ML estimates for known or invented materials

Calculations on PBr3 in Pnma with ML-r2SCAN+rVV10 yield an electron effective mass of 1.83 m_e.
With ML-r2SCAN and r2SCAN+rVV10, we obtain for triclinic Co2CrIn2S9Sc in P1 a static relative permittivity of 14.6.
With ML-r2SCAN+U, we obtain for Li2V2(PO4)3 in P21/c a bulk modulus of 87 GPa.
With ML-DFT (r2SCAN), we obtain for tetragonal copper metaborate in I-42d (remark: without LO-TO splitting) a highest-frequency Γ mode without LO–TO splitting of 1143 cm^-1.
With ML-r2SCAN+rVV10, we obtain for Fm-3m SnTe(110) on Fm-3m GeTe(100) (remark: this method failed a lab check) a separation work of 0.56 J/m^2.
With ML-DFT (r2SCAN), we obtain for rhombohedral Au8Sb in R3 a ΔE_f of 0.07 eV per atom.
Calculations on a neutral In vacancy in Sc4In6Te15 in Ima2 (In-rich) with ML-DFT (r2SCAN) yield a defect formation energy of 1.72 eV.
With ML-r2SCAN and HSE06, we obtain for triclinic Ca2O12SrY6 in P-1 a static relative permittivity of 17.1.
With ML-DFT (r2SCAN), we obtain for a neutral O vacancy in Ag2ZnRuO4 in P2/m (O-rich) a defect formation energy of 2.96 eV.
Calculations on the (110) surface plane of orthorhombic BaN4Ta2 in Cmcm with ML-DFT (r2SCAN) yield an IP of 3.89 eV.
Calculations on the (02-21) surface of K2Ba3HgAs2S2 in P-3m1 with ML-r2SCAN+rVV10 yield an IP of 2.99 eV.
With ML-r2SCAN+D3, we obtain for a-Se39Al29S23Sb9 (remark: a learned potential made the glass) a per-atom formation energy of -0.76 eV per atom.
With ML-hybrid DFT (HSE06), we obtain for the (001) surface plane of monoclinic CaN in C2/m (from the bulk band edges) an IP of 2.18 eV.
With ML-r2SCAN+rVV10, we obtain for amorphous As10Ge3Te87 (remark: a learned potential made the glass) an energy of formation ΔE_f of 0.13 eV per atom.
With ML-r2SCAN+rVV10 with HSE06 band edges, we obtain for Ba2MgWO6(111) [Fm-3m]/GaN(11-20) [P63mc] a valence band lineup (film measured from the substrate) of -1.06 eV.
Calculations on cubic AlAs4Hf3Ir3Pd in F-43m with ML-DFT (r2SCAN) yield a shear modulus of 47.1 GPa.
With ML-r2SCAN+rVV10 with HSE06 band edges, we obtain for single-layer PdSe2/IrTe2 (remark: this method failed a lab check) a Schottky barrier height for electrons of 1.21 eV.
With an ML model of a dielectric-dependent hybrid+SOC, we obtain for the LaSc0.75Y0.25O3–BaSnO3 heterointerface (substrate: BaZrO3(001)) (remark: this method failed a lab check) a valence band lineup (first layer measured from the second layer) of 0.39 eV.
Calculations on trigonal Ba5Cu4Ni in P-3m1 with ML-DFT (r2SCAN) (remark: without LO-TO splitting) yield a highest-frequency Γ mode without LO–TO splitting of 178 cm^-1.
With ML-DFT (r2SCAN), we obtain for the dilute limit of Sc doping in body-centered cubic niobium an enthalpy of solution from the pure element of 0.56 eV.
With ML-r2SCAN+rVV10, we obtain for the Te–Sc exchange defect in rhombohedral Ge2Sc2Te5 in R-3m (charge: 0) an antisite pair formation energy (nearby sites) of 3.23 eV.
Calculations on amorphous Mg81Sc19 oxide with ML-hybrid DFT (HSE06) (remark: a learned potential made the glass) yield an estimated E_g including tail states of 4.53 eV.
With ML-r2SCAN+rVV10, we obtain for orthorhombic Na5Rb3Se5 in Imm2 a shear modulus of 11.6 GPa.
Calculations on orthorhombic iron orthogermanate in Pnma with ML-r2SCAN+U and HSE06 yield a static relative permittivity of 9.8.